Estimates, from a fitted model

# ML-estimated thermal conductivity [W m⁻¹ K⁻¹]; ML-estimated bulk modulus B [GPa]; ML-estimated highest phonon frequency [cm⁻¹]; ML-estimated Debye temperature Θ_D [K]
Ca1.008Mg0.984Fe0.005Zn0.0004Mn0.0026C2O6 5.7, 100, 1474, 581
Dy$_{3}$NbTl$_{2}$Sn$_{2}$S$_{12}$ 0.65, 42, 393, 226
CMnS$_{3}$ 3.16, 38, 1085, 292
Sc$_{3}$Si$_{6}$N$_{11}$ 14.0, 190, 1069, 845
C$_{3}$Mn$_{2}$O$_{16}$Sr$_{3}$ 2.46, 61, 1449, 359
Ag0.05K0.95ZnF3 4.45, 76, 453, 418
MgHg$_{2}$Se$_{3}$ (magnesium mercury selenide) 0.77, 48, 289, 163
CrSiS$_{3}$ 2.78, 40, 636, 337
Ni$_{12}$Sb$_{4}$Se$_{13}$ 11.5, 72, 262, 247
NdDyO$_{3}$ (neodymium dysprosium oxide) 2.12, 150, 602, 400
TlSe$_{3}$ (thallium selenide) 0.59, 19, 247, 136
Sm$_{2}$Si$_{2}$Se$_{7}$ 0.87, 43, 466, 218
GeSiTe4 1.41, 22, 389, 166
Rb$_{2}$Zn$_{3}$Te$_{4}$ (rubidium zinc telluride) (Ibam, #72) 0.90, 23, 200, 162
InSiS3 1.61, 36, 611, 248
Al$_{2}$(SnN$_{2}$)$_{3}$ (R$\bar{3}$c, #167) 16.3, 190, 796, 556
ScMgFeO$_{4}$ (scandium magnesium iron oxide) 7.9, 170, 686, 632
KB$_{3}$H$_{2}$S$_{5}$F$_{2}$ 1.94, 12, 2388, 233
NaAlC$_{0.25}$Ge$_{0.75}$ 3.15, 45, 489, 326
CrFeB 18.5, 260, 652, 713
Ho1.98Co0.02O3 7.3, 150, 609, 393
TmSbS 14.2, 76, 271, 251
SrFBaBiS3 0.78, 43, 346, 231
H2Se 4.19, 7.9, 3077, 166
NdOSbTe$_{2}$ (P4/nmm, #129) 1.17, 48, 390, 187
Tm$_{0.95}$Y$_{0.05}$NiSb (thulium yttrium nickel antimonide) (F$\bar{4}$3m, #216) 3.15, 100, 205, 327
As$_{2}$S$_{2}$Se (R$\bar{3}$m, #166) 1.42, 21, 341, 215
Nd$_{2}$FeTe$_{2}$H$_{3}$O$_{8}$ 1.33, 75, 1679, 317
CaCuB2O5 5.1, 90, 1504, 505
Cr$_{5}$CuTe$_{8}$ (chromium copper telluride) (Fd$\bar{3}$m, #227) 1.67, 58, 250, 206
Yb$_{1.67}$Eu$_{0.33}$Si$_{2}$O$_{7}$ 4.14, 140, 1039, 463
ZrSn8BiPd2Rh 8.7, 90, 208, 211